Estimated by a model fitted to DFT

4H-CSi (#186), complex of Ga substituting for C and interstitial Co (Ga_{C}–Co_{i}); ML-predicted HSE06 hybrid DFT; binding energy (positive if they attract) (Ga_C(0) + Co_i(+2) → Ga_C–Co_i(+2)) 1.07 eV
monoclinic HfO2, complex of As substituting for O and W substituting for Hf (AsO–WHf); ML-predicted HSE06 hybrid DFT; binding energy (positive if they attract) (As_O(-1) + W_Hf(-1) → As_O–W_Hf(-2)) 0.76 eV
Ge (Fd-3m), Ru migration by the vacancy mechanism, diamond-cubic, on Ge's site, paired with a vacancy of Ge, charge -2; ML-estimated r2SCAN meta-GGA; migration barrier 1.54 eV
alpha-GaN, complex of C substituting for N and F substituting for N (CN–FN); ML-estimated HSE06 hybrid DFT; binding energy (positive if they attract) (C_N(-1) + F_N(0) → C_N–F_N(-1)) 0.42 eV
low quartz (O2Si), complex of B substituting for Si and a Si vacancy defect (BSi–VSi); estimated HSE06 hybrid DFT; binding energy (positive if they attract) (B_Si(-1) + v_Si(-2) → B_Si–v_Si(-3)) -0.6 eV
monoclinic O2Zr (#14), complex of an O vacancy defect and interstitial Cu (Vac_{O}–Cu_{i}); ML-predicted HSE06 hybrid DFT (remark: shallow levels aren't counted); transition level below conduction band (-1/-2) 0.13 eV
beta-Si3N4 (P63/m), P on N's site next to a vacancy of N; surrogate HSE06 hybrid DFT (remark: shallow levels aren't counted); transition level above valence band (+1/0) 2.6 eV
α-Al2O3, complex of C substituting for Al and Fe substituting for Al (CAl–FeAl); ML-predicted HSE06 hybrid DFT; binding energy (positive if they attract) (C_Al(+1) + Fe_Al(-1) → C_Al–Fe_Al(0)) 1.3 eV